Crystal; Space group; Method; Remark; Result
Ba₈RhAg₂(101) slab; C2/m; ML-r²SCAN+rVV10; -; work function Φ 2.40 eV
MgSe/In₀.₃₇₅Ga₀.₆₂₅As₀.₅₆₂₅P₀.₄₃₇₅ heterojunction on a (001) InP substrate; -; ML-HSE06 + spin-orbit coupling; this method failed a lab check; valence band offset ΔE_v (positive if lower in In₀.₃₇₅Ga₀.₆₂₅As₀.₅₆₂₅P₀.₄₃₇₅) -1.73 eV
Sr₂Zn₂CdS₅; Fdd2; ML-evGW0; -; estimated band-gap energy 3.87 eV
Ti₂MoN₄; Pnnm; ML-DFT (r2SCAN); -; bulk modulus K 275 GPa
Cd₀.₆₈₇₅Zn₀.₃₁₂₅Te/GaSb heterojunction on a (001) CdTe substrate; -; ML-HSE06 + spin-orbit coupling; this method failed a lab check; valence band offset ΔE_v (positive if lower in GaSb) -0.80 eV
YAsTe(101) slab; Pnma; ML-r²SCAN+D4; -; ionization potential 4.25 eV
amorphous 55.6Ta₂O₅–15.4Nb₂O₅–25.6ZrO₂–3.4HfO₂ (mol%); -; ML-r²SCAN+rVV10; a learned potential made the glass; formation energy per atom -3.09 eV/atom
TlCr(WO₄)₂; C2/m; ML-r²SCAN+U; -; bulk modulus K 77 GPa